# Approximate values from a learned model for materials that may not exist (not simulated directly)

ML-r2SCAN+rVV10 run on non-crystalline Si₅₆S₄₄ (remark: a learned potential made the glass) finished: ΔE_f = -0.3 eV/atom
ML-r2SCAN+rVV10 run on non-crystalline (ZnO)₀.₅₉₉(In₂O₃)₀.₁₉₈(TeO₂)₀.₂₀₄ (remark: a learned potential made the glass) finished: ΔE_f = -1.6 eV/atom
ML-r2SCAN+rVV10 run on non-crystalline Ge₂₈Te₆₃Se₉ (remark: a learned potential made the glass) finished: ΔE_f = 0.0 eV/atom
ML-r2SCAN+rVV10 run on non-crystalline In₄₈Ge₂₂S₃₀ (remark: a learned potential made the glass) finished: ΔE_f = -0.3 eV/atom